Learned estimates of DFT results for possibly hypothetical materials

Q: What does ML-r2SCAN give for ruthenium chromium germanide (Ru2CrGe) (No. 123)?
A: The plasma frequency is 2.6 eV.

Q: What does ML-r2SCAN give for SrLaAuGe (F-43m)?
A: The plasma frequency is 1.2 eV.

Task: estimate the ML-r2SCAN result for Sc4CSeS2 (No. 10).
Answer: plasma frequency 3.5 eV

Q: What does ML-r2SCAN give for Mg4Sc2AlCu2Pd2Pt17 (No. 215)?
A: The plasma frequency is 3.9 eV.

Q: What does ML-r2SCAN, from the Fermi surface give for nickel iridium antimonide (Ni2IrSb) (No. 123)?
A: The average plasma frequency is 3.1 eV.

Task: estimate the ML-r2SCAN result for barium nickel nitride (BaNiN) (No. 123).
Answer: plasma frequency 4.2 eV

Task: estimate the ML-r2SCAN result for MnNi3Nb4 intermetallic (No. 12).
Answer: plasma frequency 3.5 eV

Task: estimate the ML-r2SCAN result for Ta8ZnAl intermetallic (No. 129).
Answer: plasma frequency 4.2 eV

Task: estimate the ML-r2SCAN result for Mn3CrSe2S4 (No. 146).
Answer: plasma frequency 1.4 eV

Task: estimate the ML-r2SCAN result for Sc2RhZn3 (Cm).
Answer: plasma frequency 3.8 eV

Task: estimate the ML-r2SCAN result for Hf4GeAs (No. 124).
Answer: plasma frequency 3.6 eV

Task: estimate the ML-r2SCAN result for iridium nickel germanide (Ir2NiGe) (No. 69).
Answer: plasma frequency 2.9 eV